{"formula": "NbIr3 on InAlAs2(001)", "xc": "ML-r2SCAN with HSE06 band edges", "remark": "this method failed a lab check", "φ_Bn [eV]": 0.63}